ML-r²SCAN gives Ta3Zn10Cu5PtAu (space group P-42m) a G of 56 GPa.
ML-r2SCAN+rVV10 gives potassium orthovanadate (space group No. 62) a G of 16.8 GPa.
ML-r²SCAN gives Ba3CaB8As8 (space group No. 183) a G of 48.3 GPa.
ML-r²SCAN gives V3Mo (space group No. 63) a G of 47.7 GPa.
ML-r²SCAN predicts that La3Zn3Cu2 (space group No. 63) has a G of 13.2 GPa.
ML-r²SCAN gives Ba6Bi7O21 (space group No. 148) a G of 62 GPa.
ML-r²SCAN predicts that V2Fe28SiP (space group No. 15) has a G of 77 GPa.
ML-r2SCAN+rVV10 predicts that BaMgSe2 (space group No. 62) has a G of 22.0 GPa.
ML-r²SCAN predicts that Zn11Pb8 (space group No. 62) has a G of 15.5 GPa.
ML-r²SCAN predicts that CaAl2W3O13 (space group C2/m) has a G of 43.5 GPa.
ML-r2SCAN+rVV10 gives Ca2SeBr2 (space group No. 197) a G of 14.4 GPa.
ML-r²SCAN gives LaCu3Bi5 (space group Cmcm) a G of 17.6 GPa.
ML-r2SCAN+rVV10 predicts that Sc6Co2Al (space group No. 162) has a G of 30.6 GPa.
ML-r²SCAN predicts that Ca2In2O5 (space group Pnma) has a G of 47.7 GPa.
ML-r2SCAN+rVV10 gives Pt3As2Se8 (space group Cccm) a G of 13.4 GPa.
ML-r²SCAN predicts that Ba4Nb2O9 (space group No. 131) has a G of 39.6 GPa.
ML-r²SCAN gives MgTl2O4 (space group No. 91) a G of 40.1 GPa.
ML-r²SCAN predicts that EuGe (space group No. 63) has a G of 35.0 GPa.
ML-r²SCAN gives BaCa2Al2N4 (space group No. 52) a G of 56 GPa.
ML-r²SCAN predicts that Na3GeO3(OH)·H2O (space group No. 14) has a G of 24.1 GPa.
ML-r2SCAN+rVV10 predicts that Ca8SbN4 (space group C2/m) has a G of 23.6 GPa.
ML-r²SCAN predicts that Ti3NiP4 (space group No. 194) has a G of 88 GPa.
ML-r²SCAN predicts that Hf2Co3Ga (space group No. 194) has a G of 74 GPa.
ML-r²SCAN gives Ba3In2Ge4 (space group No. 157) a G of 28.5 GPa.
ML-r²SCAN predicts that KCu2FeSe4 (space group No. 40) has a G of 9.6 GPa.
ML-GGA-PBEsol predicts that ZnZrV2Ge2 (space group No. 107) has a G of 67 GPa.
ML-r2SCAN+U predicts that Cu4Co3AlO8 (space group P63/mmc) has a G of 78 GPa.
ML-r²SCAN gives Lu4Mn3GaGe4 (space group Pnma) a G of 63 GPa.
ML-r²SCAN gives TlGaH2O4 (space group No. 2) a G of 33.1 GPa.
ML-r²SCAN predicts that Y3Co2Ga9 (space group No. 71) has a G of 67 GPa.
ML-r2SCAN+rVV10 gives Zn2Ni7SO12 (space group P2/c) a G of 82 GPa.
ML-r²SCAN predicts that Al3Ti4Pa2NbO20 (space group Cc) has a G of 84 GPa.